## Tl(0001)/PbO(001) (litharge structure) stack
ML-r2SCAN+rVV10 with HSE06 band edges results
n-type Schottky barrier: 0.63 eV

## Nb(110) on Bi2O3(−101) (bismite structure)
ML-r2SCAN+rVV10 with HSE06 band edges results
n-type Schottky barrier: 1.16 eV

## Os(0001)/SiO2(111) (α-cristobalite structure) stack
ML-r2SCAN+rVV10 with HSE06 band edges results
n-type Schottky barrier: 4.95 eV

## Ir(001)/SrO-terminated SrTiO3(001) (cubic perovskite structure) stack
ML-r2SCAN+rVV10 with HSE06 band edges results
n-type Schottky barrier: 1.02 eV